Learned estimates of DFT results for known or invented materials (not simulated directly).

Calculations on orthorhombic Hf2SnN4 in Imma, No. 74 with ML-r²SCAN (remark: without LO-TO splitting) yield a highest zone-center phonon frequency of 741 cm⁻¹.

Calculations on monoclinic Ca2Cu(VO4)2 in C2/m, No. 12 with ML-r²SCAN (remark: without LO-TO splitting) yield a highest zone-center phonon frequency of 917 cm⁻¹.